Estimates, from a fitted model

Columns: ML-estimated compression modulus [gigapascals]; ML-estimated formation enthalpy per atom [eV per atom]; ML-estimated Debye temperature [K]; ML-estimated melting temperature [K]
Ce0.2Ho0.8, 36.5 -0.06 160 1400
Au$_3$Ga$_4$Gd$_3$, 94 -0.77 226 1500
EuCo$_{1.88}$Ni$_{0.12}$As$_2$, 52 -0.70 258 1500
TeBr4, 10.4 -0.39 113 450
TmAs5O14, 66 -1.79 386 1200
KMgPO$_4$ (potassium magnesium phosphate), 52 -2.87 468 1400
N$_2$O$_6$Sr$_3$, 47.4 -1.87 313 1100
MnMoZr, 169 -0.16 334 1900
Ge$_{136}$Na$_{24}$, 57 -0.03 281 710
Cd$_{0.81}$Mn$_{0.19}$S, 59 -0.81 213 1500
C$_2$Cu$_2$, 105 0.48 404 1200
Cu$_5$Ta, 164 0.02 330 1300
Nb$_{0.15}$Ti$_{0.672}$Hf$_{0.168}$Cr$_{2.01}$ [Fd$\bar{3}$m], 189 -0.05 463 1900
O$_8$TiW$_2$, 79 -2.46 336 1600
In$_2$MgSb$_4$Si, 50 -0.15 225 840
Ga$_4$Sm, 73 -0.49 284 1000
ScV$_4$Y, 96 0.00 250 1500
Ta0.5Nb0.5C0.996, 321 -0.75 664 3800
Pd$_{0.94}$Rh$_{0.06}$, 194 0.01 279 1700
Mn4Sb2O9, 148 -1.91 461 1700
NiS6O13, 21.6 -1.21 299 530
BiS$_2$Y$_4$, 78 -1.62 263 1900
Cl$_3$CuLi, 18.9 -1.27 212 600
Eu$_3$NOS$_2$, 87 -2.34 274 1800
Ta$_{0.2}$W$_{0.8}$B, 345 -0.48 548 3100
As$_4$CsEuMg$_4$, 34.5 -0.97 249 1600
HLuO$_2$, 106 -2.87 373 1700
ClH$_4$NO$_6$P$_4$, 18.0 -1.40 292 460
Pr$_2$Tm, 35.8 -0.07 162 1300
Ta12Se, 192 -0.15 254 2500
Ba$_3$Hg$_4$Se$_2$Te$_5$, 33.1 -1.03 147 1100
AgI$_4$Y, 16.6 -1.17 118 860